Q: What does ML-HSE06 give for monoclinic YCu3Sc2S6 (space group P2/m)?
A: The predicted VBM–CBM gap is 1.93 eV.

Task: estimate the ML-HSE06 result for ZnInIrS4 (space group Imma).
Answer: predicted VBM–CBM gap 2.07 eV